These calculated values have been blurred a little, so none is exact.

The approximate r2SCAN+rVV10 with HSE06 band edges data give the valence band offset ΔE<sub>v</sub> (positive if lower in SrMg<sub>2</sub>As<sub>2</sub>) for the hexagonal CaIn<sub>2</sub>P<sub>2</sub>(0001)/trigonal SrMg<sub>2</sub>As<sub>2</sub>(0001) interface as 0.89 eV.
[approximate r2SCAN+rVV10 with HSE06 band edges] The valence band offset ΔE<sub>v</sub> (positive if lower in Mg<sub>3</sub>Sb<sub>2</sub>) for the tetragonal MnO<sub>2</sub>(100)/α-Mg<sub>3</sub>Sb<sub>2</sub>(10-11) interface is about -1.74 eV.
Approximate r2SCAN+rVV10 with HSE06 band edges valence band offset ΔE<sub>v</sub> (positive if lower in YBO<sub>3</sub>) for the chalcopyrite ZnSnSb<sub>2</sub>(110)/orthorhombic YBO<sub>3</sub>(100) interface: about 3.6 eV.
Question: For the orthorhombic Zn<sub>2</sub>SnO<sub>4</sub>(001) [spinel (100)]/cubic SrS(100) interface, what is the valence band offset ΔE<sub>v</sub> (positive if lower in SrS) in approximate r2SCAN+rVV10 with HSE06 band edges? Answer: -1.20 eV.
Q: What is the approximate r2SCAN+rVV10 with HSE06 band edges valence band offset ΔE<sub>v</sub> (positive if lower in SrBi<sub>2</sub>Ta<sub>2</sub>O<sub>9</sub>) for the cubic MgSe(100)/orthorhombic SrBi<sub>2</sub>Ta<sub>2</sub>O<sub>9</sub>(100) interface? A: 1.91 eV.
In this work, the valence band offset ΔE<sub>v</sub> (positive if lower in SrCN<sub>2</sub>) for the tetragonal BaTiO<sub>3</sub>(110)/rhombohedral SrCN<sub>2</sub>(01-12) interface at the approximate r2SCAN+rVV10 with HSE06 band edges level is -0.64 eV.
Approximate r2SCAN+rVV10 with HSE06 band edges | the tetragonal HfO<sub>2</sub>(100)/cubic CdS(110) interface | valence band offset ΔE<sub>v</sub> (positive if lower in CdS) | -1.13 eV
At the approximate r2SCAN+rVV10 with HSE06 band edges level, the valence band offset ΔE<sub>v</sub> (positive if lower in ThSe<sub>2</sub>) for the cubic BN(110)/orthorhombic ThSe<sub>2</sub>(100) interface is about -1.3 eV.
Estimated valence band offset ΔE<sub>v</sub> (positive if lower in BaZnO<sub>2</sub>) for the cubic AlAs(110)/trigonal BaZnO<sub>2</sub>(01-12) interface (approximate r2SCAN+rVV10 with HSE06 band edges): 1.46 eV.
The table lists the approximate r2SCAN+rVV10 with HSE06 band edges valence band offset ΔE<sub>v</sub> (positive if lower in RbLaSe<sub>2</sub>) for the orthorhombic BeSiN<sub>2</sub>(010)/rhombohedral RbLaSe<sub>2</sub>(0001) interface as about -3.99 eV.
The table lists the approximate r2SCAN+rVV10 with HSE06 band edges valence band offset ΔE<sub>v</sub> (positive if lower in SrO<sub>2</sub>) for the eulytite-type Bi<sub>4</sub>Ge<sub>3</sub>O<sub>12</sub>(100)/tetragonal SrO<sub>2</sub>(001) interface as -1.28 eV.
Note that the approximate r2SCAN+rVV10 with HSE06 band edges valence band offset ΔE<sub>v</sub> (positive if lower in Si<sub>2</sub>CN<sub>4</sub>) for the tetragonal LaOF(100)/orthorhombic Si<sub>2</sub>CN<sub>4</sub>(100) interface is about -1.0 eV.
